compound & space group & system & method & remark & result \\
\hline
CrI$_{3}$(0001) on K$_{2}$Se$_{3}$(110) & - & - & ML-r²SCAN+rVV10 & this method failed a lab check & interfacial work of separation 0.20 J/m2 \\
amorphous Ir44Si44Ti12 oxide & - & - & ML-r²SCAN & a learned potential made the glass & DC dielectric constant 8.5 \\
Hg2Cd2MgTe5 & I-4m2 & - & ML-r²SCAN+rVV10 & - & enthalpy of formation -0.46 eV per atom \\
Mn$_{2}$O$_{5}$W & C2, #5 & - & ML-r²SCAN+U+rVV10 and HSE06 & - & high-frequency dielectric constant 4.49 \\
crystalline Lu$_{3}$Mo in contact with Al$_{2}$O$_{3}$ & - & - & ML-r²SCAN & a learned potential made the glass; this method failed a lab check & effective workfunction Φ$_{eff}$ 3.32 eV \\
Nb3Sn3As2N2 & Amm2 & - & ML-r²SCAN & - & bulk elastic modulus 103 GPa \\
PtRh$_{4}$Ta$_{5}$ & P4/mmm, #123 & - & ML-r²SCAN & - & elastic shear modulus 98 GPa \\
cubic C(100)/CuGaTe$_{2}$(110) stack & - & - & ML-r²SCAN+rVV10 with HSE06 band edges & - & valence-band offset (film minus the substrate) -0.57 eV \\
Hf$_{2}$IrN & P6$_{3}$/mmc, #194 & - & ML-r²SCAN, quasi-harmonic to first order & - & α$_{V}$/3 at 300 K (r2SCAN) 7.7 ×10⁻⁶ K⁻¹ \\
MoSSe monolayer (Se side down) on an Au(111) electrode & - & - & ML-r²SCAN+rVV10 with HSE06 band edges & this method failed a lab check & Schottky barrier height for electrons 0.92 eV \\
amorphous 40ZnO·31GeO$_{2}$·29SnO$_{2}$ & - & - & ML-r²SCAN+rVV10 & a learned potential made the glass & formation energy per atom (E$_{form}$) -1.69 eV per atom \\
La$_{3}$Mn$_{2}$O$_{14}$Sb$_{3}$ & R$\bar{3}$m, #166 & - & ML-r²SCAN+U & - & CBM effective mass 0.42 m₀ \\
GaO$_{2}$H(100)/Sc$_{2}$S$_{3}$(001) stack & - & - & ML-r²SCAN+rVV10 with HSE06 band edges & - & valence-band offset (film minus the substrate) -3.12 eV \\
interface between Ta$_{0.5}$Si$_{0.5}$O$_{1.64}$N$_{0.41}$ and GaN & - & - & ML-r²SCAN with hybrid band edges & a learned potential made the glass; this method failed a lab check & conduction-band offset (insulator minus the semiconductor) 1.56 eV \\
KN$_{2}$V & I$\bar{4}$2d, #122 & - & ML-HSE06 & - & predicted band gap E$_{g}$ 1.96 eV \\
AlMnPd$_{3}$ & Cmcm, #63 & - & ML-r²SCAN & - & ħω_p 4.65 eV \\
scheelite-type CsO$_{4}$Re & - & - & ML-r²SCAN & - & hole effective mass m$_{p}$* 13.5 m₀ \\
amorphous 67ZrO$_{2}$·26SiO$_{2}$·7TiO$_{2}$ & - & - & ML-r²SCAN+rVV10 & a learned potential made the glass & density 4.53 g/cc \\
CaZnMo2N4 & P-3m1 & - & ML-r²SCAN & - & CBM effective mass 0.75 m₀ \\
CaNi$_{4}$Pd & Cmcm, #63 & - & ML-r²SCAN+rVV10 & - & enthalpy of formation -0.09 eV per atom \\
KZnF$_{3}$(100) on CaS(100) & - & - & ML-r²SCAN+rVV10 & this method failed a lab check & interfacial work of separation 1.46 J/m2 \\
Sn(100) on In2O3(0001) (corundum structure) & - & - & ML-r²SCAN+rVV10 with HSE06 band edges & - & Schottky barrier height for electrons -0.49 eV \\
InGaAs$_{2}$(001)–VPt$_{3}$ interface & - & - & ML-r²SCAN & - & interfacial energy γ 0.62 J/m2 \\
WS$_{2}$ monolayer on a Sb(01$\bar{1}$2) electrode & - & - & ML-r²SCAN+rVV10 & - & ideal work of separation (unrelaxed) 0.35 J/m2 \\
AlSc$_{6}$Zn$_{2}$ & Immm, #71 & (013) surface plane & ML-r²SCAN & - & γ$_{surf}$ 1.43 J/m2 \\
CN$_{2}$Y$_{4}$ & P4$_{1}$22, #91 & (111) surface plane & ML-RPBE & - & RPBE adsorption energy of C 1.56 eV \\
As$_{4}$Zr$_{5}$ & P6$_{3}$/mcm, #193 & - & ML-r²SCAN & - & predicted band gap E$_{g}$ 0.00 eV \\
CdZnTe$_{2}$(110)–Re interface & - & - & ML-r²SCAN & - & interfacial energy γ 1.72 J/m2 \\
C11H9F3N2O3 & P-1 & (1-22) surface & ML-r²SCAN+rVV10 & - & ionisation energy 5.91 eV \\
BaZnO$_{2}$(10$\bar{1}$0)/AlN(10$\bar{1}$0) stack & - & - & ML-r²SCAN+rVV10 with HSE06 band edges & - & valence-band offset (film minus the substrate) -0.23 eV \\
F$_{5}$O$_{4}$RbW$_{2}$ & P2/c, #13 & - & ML-HSE06+D3 & - & predicted band gap E$_{g}$ 4.95 eV \\
F-43m GaSb(110) on P21/m ZrS3(001) & - & - & ML-r²SCAN+rVV10 & this method failed a lab check & interfacial work of separation 0.21 J/m2 \\